Predictions of a model fitted to DFT for materials that may not exist (not simulated directly):

crystalline V3TaN4 on amorphous Al2O3; ML-r2SCAN meta-GGA (remark: a learned potential made the glass); unrelaxed work of separation: 1.36 J/m²